We used a machine-learned model to estimate what the named method would give for every value below; these are not calculations or measurements. Some random noise has been added.

For the vacancy-centred AlV cluster in α-germanium with an extra Mo atom between lattice sites attached, we find the ML-predicted HSE06 hybrid DFT trap binding energy (last interstitial only, all species neutral, positive if trapped) to be about 2.45 eV.
For La on Si's site next to interstitial O in diamond cubic Si (Fd-3m), the ML-predicted HSE06 hybrid DFT binding energy (neutral defects, energy released on pairing) is about 1.2 eV.
For reference, the ML-predicted HSE06 hybrid DFT interstitial-to-cluster binding energy for the Zr interstitial trapped by a vacant site bordered by four Sn in substitutional positions in diamond-cubic Ge (Fd-3m) (remark: all defects neutral) is 1.9 eV.
For a system consisting of Li_i-Ru_i in diamond cubic Si, the ML-predicted HSE06 hybrid DFT pair binding energy (> 0 is attractive) for neutral pair from neutral constituents is 0.7 eV.
The ML-predicted HSE06 hybrid DFT value of the binding energy (positive if they attract) (between neutral defects) for a pair made of vanadium replacing Ge and an interstitial Li atom in zinc-blende Si0.5Ge0.5 (ordered alloy) is about 0.7 eV.
With exchange and correlation described by ML-predicted HSE06 hybrid DFT, the Eb for neutral defects (isolated defects minus complex) for the W_Si-Ga_Si associate in silicon is 0.03 eV.
Property: binding energy E$_b$ (positive means attraction) for neutral defects; system: a palladium interstitial defect adjacent to an aluminum interstitial defect (Pd$_{i}$–Al$_{i}$) in diamond-cubic Ge; ML-predicted HSE06 hybrid DFT value: about 1.3 eV.
The entry for a B–Mg defect pair (B_Ge–Mg_Ge) in diamond-cubic Ge records the ML-predicted HSE06 hybrid DFT pairing energy for neutral pair from neutral constituents (isolated defects minus complex) as 0.3 eV.
Our ML-predicted HSE06 hybrid DFT estimate of the binding energy (positive if they attract) (between neutral defects) for As on Ge's site next to interstitial Zn in zinc-blende SiGe (F-43m, an ordered alloy) is 0.2 eV.
The value we adopt for the ML-predicted HSE06 hybrid DFT total association energy (energy released when the vacancy and all dopants come together, all species neutral) of a monovacancy with one Te and two Mg substituted in its first shell in Si-I is about 6.7 eV.
What does ML-predicted HSE06 hybrid DFT give for the pair binding energy for neutral pair from neutral constituents (> 0 is attractive) of a complex of the vacancy and Sr at a substitutional site in diamond-cubic Ge (Fd-3m, No. 227)? 2.87 eV.
For an extra Fe atom between lattice sites trapped by a dopant-vacancy complex of composition SbV in Ge, the attachment energy (one extra neutral interstitial joining a neutral cluster, positive if bound) expected from ML-predicted HSE06 hybrid DFT is 3.7 eV.
With exchange and correlation described by ML-predicted HSE06 hybrid DFT, the binding energy (positive if they attract) (between neutral defects) for a pair made of a substitutional Cr atom and an Ag interstitial defect in diamond cubic silicon (Fd-3m) is about 3.21 eV.
Our ML-predicted HSE06 hybrid DFT estimate of the binding energy (positive if they attract) (between neutral defects) for the As-Mn pair (AsSi–MnSi) in diamond cubic Si is 2.1 eV.
ML-predicted HSE06 hybrid DFT puts the binding energy of the complex (positive if bound) for neutral defects for Mg on Si's site next to interstitial S in zinc-blende SiGe (F-43m, an ordered alloy) at about 1.1 eV.
For the total neutral-cluster binding energy of the In2AlV cluster in α-Ge, ML-predicted HSE06 hybrid DFT yields 2.31 eV.
For the vacancy-centred Sn2Ge2V cluster in Si (remark: all defects neutral), the ML-predicted HSE06 hybrid DFT total cluster binding energy is 2.8 eV.
In ML-predicted HSE06 hybrid DFT, the binding energy of the complex (neutral pair from neutral constituents, positive means attraction) associated with a pair made of a substitutional antimony impurity and a substitutional germanium impurity (SbSi–GeSi) in silicon-I is about 0.3 eV.
